* La on InAlAs2(110): ML-r²SCAN interfacial energy γ -3.31 J m⁻²
* interface between TiIr and CdS(0001): ML-r²SCAN interfacial energy γ -0.12 J m⁻²
* interface between Mg₂Au and GaN(0001̄): ML-r²SCAN interfacial energy γ 1.13 J m⁻²
* interface between ScAu and 6H-SiC(0001̄): ML-r²SCAN interfacial energy γ 1.49 J m⁻²
* Ti3Cu4 on 6H-SiC(0001): ML-r²SCAN interfacial energy γ 1.08 J m⁻²
* interface between La₃In and InAs(100): ML-r²SCAN interfacial energy γ -2.37 J m⁻²
* interface between Ti₃Pd₅ and In₂AsP(001): ML-r²SCAN interfacial energy γ 0.13 J m⁻²
* interface between GdSi and O-terminated diamond(111): ML-r²SCAN interfacial energy γ -5.65 J m⁻²
* TaIr3 on 3C-SiC(001): ML-r²SCAN interfacial energy γ 1.98 J m⁻²
* Cr3Ga on CdZnTe2(110): ML-r²SCAN interfacial energy γ 1.71 J m⁻²
* interface between Sc₃CoC₄ and Si(111), with segregated Sc: ML-r²SCAN interfacial energy γ -0.06 J m⁻²
* interface between WRh₃ and ZnSe(110): ML-r²SCAN interfacial energy γ 1.42 J m⁻²
* interface between YIn and GaN(0001): ML-r²SCAN interfacial energy γ 0.25 J m⁻²
* interface between Yb₃Ge₅ and diamond(111): ML-r²SCAN interfacial energy γ 3.55 J m⁻²
* YPt2 on O-terminated diamond(001): ML-r²SCAN interfacial energy γ -3.33 J m⁻²
* interface between Cu₃Se₂ and InGaP₂(001): ML-r²SCAN interfacial energy γ 0.23 J m⁻²
* interface between YZn₁₂ and 3C-SiC(100): ML-r²SCAN interfacial energy γ 1.97 J m⁻²
* interface between YSn₃ and Ga₂AsP(001): ML-r²SCAN interfacial energy γ 0.07 J m⁻²
* interface between PdSn₃ and ZnS(001): ML-r²SCAN interfacial energy γ 0.72 J m⁻²
* interface between TiIr₃ and GaAs(100): ML-r²SCAN interfacial energy γ 0.85 J m⁻²
* interface between TiB₂ and Ga₂AsSb(110): ML-r²SCAN interfacial energy γ 2.13 J m⁻²
* Ti3SiC2 on InAlP2(001): ML-r²SCAN interfacial energy γ -0.96 J m⁻²
* interface between RhGe and 6H-SiC(0001̄): ML-r²SCAN interfacial energy γ 1.41 J m⁻²
* interface between VIr₃ and c-BN(110): ML-r²SCAN interfacial energy γ 4.14 J m⁻²
* Pt2Si on CdTe(001): ML-r²SCAN interfacial energy γ 0.96 J m⁻²
* interface between LaGe and GaSb(100): ML-r²SCAN interfacial energy γ -0.34 J m⁻²
* interface between Hf₄CuSi₄ and CdTe(001): ML-r²SCAN interfacial energy γ 0.67 J m⁻²
* ErPt2 on ZnS(110): ML-r²SCAN interfacial energy γ 0.16 J m⁻²
* interface between V₃Si and ZnTe(110): ML-r²SCAN interfacial energy γ 1.33 J m⁻²
* ZrZn2 on Si(111): ML-r²SCAN interfacial energy γ 0.25 J m⁻²
* interface between YPd₃ and GaSb(100): ML-r²SCAN interfacial energy γ 0.14 J m⁻²
* interface between RuGa and Ge(110): ML-r²SCAN interfacial energy γ 0.62 J m⁻²